Estimated by a model fitted to DFT

According to estimated HSE06, a vacant Ga site complexed with Se substituting for As in zinc blende gallium monoarsenide has a binding energy (energy released on pairing) for neutral defects of 2.01 eV.